# Output of a DFT surrogate for possibly hypothetical materials (not calculations)

Li8Y12AgIr9 (space group I4/mmm) was studied in ML-r²SCAN, where its T_Debye equals 240 K. Within ML-HSE, the Se_i defect in Zn2SeO (space group R3m, #160) (remark: further charges may be stable) is found to have a (0/+1) CTL below the CBM of 1.18 eV. The neutral Vac_Ba defect in Ba2MgMoO6 (space group I4/m, #87) (Ba-rich) was studied in ML-r2SCAN+U, where its change in net magnetisation equals 0.50 μ_B. CrCu4P6Se2 (space group I4/mmm, #139) was studied in ML-r²SCAN, where its λ_dip (reflectance) equals 515 nm.